Neural-network predictions for known or invented materials (not simulated directly).

Within ML-r2SCAN, Al1 Ga2 Zr1 (space group I-4m2, no. 119) is found to have a highest plasma frequency of 5.2 eV.
Fe3 Mg1 Se20 W16 (space group P4/mmm, no. 123) was studied in ML-r2SCAN, where its highest plasma frequency equals 1.1 eV.
La2 P4 Zn1 (space group I4/mmm, no. 139) was studied in ML-r2SCAN, where its highest plasma frequency equals 5.9 eV.
Within ML-r2SCAN, Mg3 Mn1 Rh4 (space group I4/mmm, no. 139) is found to have a highest plasma frequency of 4.9 eV.
Within ML-r2SCAN, LaIr6Co6 (space group P6/mmm) is found to have a highest plasma frequency of 3.4 eV.
TaNb3W2Au6 (space group Immm) was studied in ML-r2SCAN, where its highest plasma frequency equals 5.6 eV.
Mg3 Ni2 Pd4 Sc3 Zn12 (space group Pmm2, no. 25) was studied in ML-r2SCAN, where its highest plasma frequency equals 5.4 eV.
In5 La1 Ni2 Y2 Zn2 (space group P-4, no. 81) was studied in ML-r2SCAN, where its highest plasma frequency equals 3.9 eV.